Machine-learning estimates for real and hypothetical materials

amorphous Ag7Sn3Se78S12 (at.%)
functional: ML-r2SCAN+rVV10
remark: a learned potential made the glass
density: 4.49 g/cm³

CrSe3 [P21/c]
functional: ML-HSE06
predicted band gap: 1.14 eV

AgBi3MgO6 [R-3c]
functional: ML-r2SCAN
shear modulus: 30.1 GPa

amorphous Sn59Si41 oxide
functional: ML-r2SCAN+rVV10
remark: a learned potential made the glass
Young's modulus: 86 GPa

amorphous (Al2O3)0.942(CaO)0.058
functional: ML-r2SCAN+rVV10
remark: a learned potential made the glass
Young's modulus: 158 GPa

Sm2CoSi3 [P6/mmm]
functional: ML-r2SCAN
bulk modulus: 106 GPa

Zr3Mn3SiBe2 [P4/mbm], (201) surface
functional: ML-r2SCAN
work function: 3.88 eV

LiRhTiO4 [C2/c]
functional: ML-r2SCAN+U
hole mass: 2.83 m_e

Sr5Sn2Sb (3 1 0) surface [I4/mcm]
functional: ML-r2SCAN
surface energy: 0.62 J/m2

BaTi11O20 [P-1], (010) surface, from the bulk band edges
functional: ML-HSE06
ionization potential: 4.04 eV

Na2KCoH6 [Fm-3m]
functional: ML-r2SCAN
electron effective mass: 0.75 m_e

Fm-3m LiF(100) on P4/nmm Bi2OS2(001)
functional: ML-r2SCAN+rVV10
remark: this method failed a lab check
work of separation: 0.30 J/m²